Estimated by a model fitted to DFT

Compound, Theory, Remark, Ideal work of separation [J/m2]
orthorhombic Ir2Si (001) grown on cubic RhSi (110), ML-predicted r²SCAN+rVV10, -, 3.67
CsCl-type NdZn (100) grown on kesterite Cu2ZnGeTe4 (001), ML-predicted r²SCAN+rVV10, this method failed a lab check: work of separation, 2.56
cubic Ca (100) grown on orthorhombic Sr2Ta2O7 (010), ML-predicted r²SCAN+rVV10, this method failed a lab check: work of separation, 1.35
Pnnm RuSb2(010) on R-3m NaRhO2(10-14), ML-predicted r²SCAN+rVV10, -, 1.56